Machine-learning estimates, not calculations

Formula	System	Functional	Binding energy (positive if they attract) (between neutral defects) [eV]
monoclinic HfO2	first-neighbour pair formed by an empty Hf lattice site and the P_Hf substitutional defect	ML-HSE06	3.45